Machine-learning estimates, not calculations

Within ML-estimated HSE06, migration of interstitial H in LaAlO3 in R-3c (rhombohedral, charge -1) is found to have a diffusion barrier of 0.89 eV. Within ML-estimated r2SCAN, Re_i^-1 in ZnTe in F-43m (zinc-blende) is found to have a kinetic barrier to long-range diffusion of 1.14 eV. Ti_int carrying total charge +3 in HfO2 (polar orthorhombic) was studied in ML-estimated r2SCAN, where its diffusion barrier equals 2.8 eV. Within surrogate HSE06, interstitial Ru atoms, q = +1 in TiO2 (rutile) is found to have a rate-limiting migration barrier of 1.55 eV. Te_O + V_O complex with charge +2 in tetragonal ZrO2 was studied in estimated r2SCAN, where its diffusion barrier equals 2.46 eV. I migration by the vacancy mechanism in MgO in Fm-3m (rock-salt, on O's site, paired with a vacancy of O, charge -1) was studied in ML-estimated HSE06, where its migration energy equals 5.13 eV. Sn interstitial [0] in SiC in F-43m (3C) was studied in ML-r2SCAN, where its migration barrier equals 2.21 eV. Within ML-r2SCAN, Mo migration by the interstitial mechanism in AlAs in F-43m (zinc-blende, charge +4) is found to have a migration energy of 1.89 eV.